Machine-learning estimates, not calculations

When W on In's site next to interstitial In in bixbyite In2O3 (Ia-3) is calculated with ML-estimated DFT-HSE06, the binding energy of the complex for W$_{In}^{3+}$ + In$_{i}^{+}$ → (W$_{In}$–In$_{i}$)$^{4+}$ (positive = bound) is -0.89 eV.

When Fe on Hf's site next to S on O's site in monoclinic HfO2 (P21/c) is calculated with estimated DFT-HSE06, the binding energy of the complex for Fe$_{Hf}^{-}$ + S$_{O}^{4+}$ → (Fe$_{Hf}$–S$_{O}$)$^{3+}$ (positive = bound) is 2.29 eV.

When the nitrogen–scandium complex (NSi–ScSi) in 3C-SiC (F$\bar{4}$3m) is calculated with estimated DFT-HSE06, the binding energy of the complex for E$_F$ at midgap (positive = bound) is 1.02 eV.

When Sc on Ga's site next to interstitial H in zinc-blende GaAs (F-43m) is calculated with ML-estimated DFT-HSE06, the binding energy of the complex for E$_F$ at midgap (positive = bound) is 0.25 eV.

We ran estimated DFT-HSE06 on the hafnium–niobium complex (HfSi–NbSi) in α-quartz SiO$_2$ and found that its binding energy of the complex for neutral defects (positive = bound) is 0.23 eV.

When a vacancy of N next to interstitial Na in wurtzite AlN (P63mc) is calculated with ML-predicted DFT-HSE06, the binding energy of the complex for V$_{N}^{2-}$ + Na$_{i}^{+}$ + e⁻ → (V$_{N}$–Na$_{i}$)$^{2-}$ (positive = bound) is 2.83 eV.

We ran ML-DFT-HSE06 on the rhenium–sulfur complex (ReSr–SO) in tetragonal TiSrO$_3$ and found that its binding energy of the complex for Re$_{Sr}^{0}$ + S$_{O}^{0}$ → (Re$_{Sr}$–S$_{O}$)$^{0}$ (positive = bound) is 0.5 eV.

When the germanium–germanium complex (Ge$_{i}$–Ge$_{i}$) in Ge is calculated with estimated DFT-HSE06, the binding energy of the complex for Ge$_{i}^{0}$ + Ge$_{i}^{2+}$ → (Ge$_{i}$–Ge$_{i}$)$^{2+}$ (positive = bound) is 1.25 eV.

When Al on In's site next to Sn on In's site in zinc-blende InP (F-43m) is calculated with estimated DFT-HSE06, the binding energy of the complex for neutral defects (positive = bound) is -0.02 eV.

We ran surrogate DFT-HSE06 on the indium–iron complex (In$_{Hf}$–Fe$_{i}$) in ZrHfO$_4$ (Pc) (an ordered alloy) and found that its binding energy of the complex for In$_{Hf}^{-}$ + Fe$_{i}^{4+}$ → (In$_{Hf}$–Fe$_{i}$)$^{3+}$ (positive = bound) is 1.1 eV.

We ran surrogate DFT-HSE06 on Sr on B's site next to a vacancy of As in cubic BAs (F-43m) and found that its binding energy of the complex for Sr$_{B}^{-}$ + V$_{As}^{-}$ → (Sr$_{B}$–V$_{As}$)$^{2-}$ (positive = bound) is 2.18 eV.

We ran ML-estimated DFT-HSE06 on Cl on O's site next to interstitial Cu in MgO (Fm-3m) and found that its binding energy of the complex for Cl$_{O}^{+}$ + Cu$_{i}^{-}$ → (Cl$_{O}$–Cu$_{i}$)$^{0}$ (positive = bound) is 0.95 eV.

When the phosphorus–sulfur complex (PGa–SO) in beta-Ga$_2$O$_3$ (C2/m) is calculated with ML-estimated DFT-HSE06, the binding energy of the complex for E$_F$ at midgap (positive = bound) is -0.07 eV.

We ran surrogate DFT-HSE06 on As on N's site next to Ti on Ga's site in wurtzite GaN (P63mc) and found that its binding energy of the complex for As$_{N}^{0}$ + Ti$_{Ga}^{+}$ → (As$_{N}$–Ti$_{Ga}$)$^{+}$ (positive = bound) is 0.18 eV.

We ran ML-DFT-HSE06 on La on In's site next to interstitial Li in CuAu-I ordered InGaAs2 (P-4m2) (an ordered alloy) and found that its binding energy of the complex for La$_{In}^{0}$ + Li$_{i}^{+}$ → (La$_{In}$–Li$_{i}$)$^{+}$ (positive = bound) is 0.09 eV.

When the iron–zirconium complex (FeAl–ZrAl) in α-Al$_2$O$_3$ is calculated with ML-DFT-HSE06, the binding energy of the complex for neutral defects (positive = bound) is 2.9 eV.

When the magnesium–manganese complex (MgMo–MnMo) in 2H-MoS$_2$ is calculated with ML-estimated DFT-HSE06, the binding energy of the complex for Mg$_{Mo}^{-}$ + Mn$_{Mo}^{+}$ → (Mg$_{Mo}$–Mn$_{Mo}$)$^{0}$ (positive = bound) is 0.7 eV.

When the potassium–strontium complex (KSn–SrSn) in alpha-SnO (P4/nmm) is calculated with estimated DFT-HSE06, the binding energy of the complex for K$_{Sn}^{-}$ + Sr$_{Sn}^{0}$ → (K$_{Sn}$–Sr$_{Sn}$)$^{-}$ (positive = bound) is 0.01 eV.

When the sulfur–antimony complex (SC–SbC) in C (Fd$\bar{3}$m) is calculated with ML-estimated DFT-HSE06, the binding energy of the complex for neutral defects (positive = bound) is 2.86 eV.

We ran ML-estimated DFT-HSE06 on the beryllium–zirconium complex (BeGa–ZrGa) in GaSb and found that its binding energy of the complex for E$_F$ at the CBM (positive = bound) is 0.26 eV.

We ran ML-estimated DFT-HSE06 on the boron–carbon complex (BAl–CAl) in rhombohedral perovskite AlLaO$_3$ and found that its binding energy of the complex for B$_{Al}^{+}$ + C$_{Al}^{2+}$ → (B$_{Al}$–C$_{Al}$)$^{3+}$ (positive = bound) is 0.36 eV.

When the gallium–lithium complex (Ga$_{Zn}$–Li$_{i}$) in ZnO is calculated with estimated DFT-HSE06, the binding energy of the complex for E$_F$ at midgap (positive = bound) is -0.56 eV.

When S on Si's site next to interstitial Mn in diamond cubic Si (Fd-3m) is calculated with estimated DFT-HSE06, the binding energy of the complex for neutral defects (positive = bound) is 1.5 eV.

We ran estimated DFT-HSE06 on S on O's site next to a vacancy of O in monoclinic ZrO2 (P21/c) and found that its binding energy of the complex for S$_{O}^{4+}$ + V$_{O}^{2+}$ → (S$_{O}$–V$_{O}$)$^{6+}$ (positive = bound) is -0.65 eV.